formula	symmetry	case	method	energy to exchange two nearby atoms [eV]
ZnInBiTe	R3m, rhombohedral	In–Zn antisite pair, charge: 0	ML-r2SCAN+rVV10	0.1
Sc<sub>3</sub>Co<sub>2</sub>Ru	P4/mmm, tetragonal	Co–Ru antisite pair, charge: 0	ML-r²SCAN	-0.2
Y8Ni9PdPt3	C2/m	Ni and Y on each other's sites, charge: 0	ML-r²SCAN	2.6
cadmium gallate (CdGa<sub>2</sub>O<sub>4</sub>)	Pna2<sub>1</sub>, orthorhombic	Cd–Ga antisite pair, charge: 0	ML-r²SCAN	1.6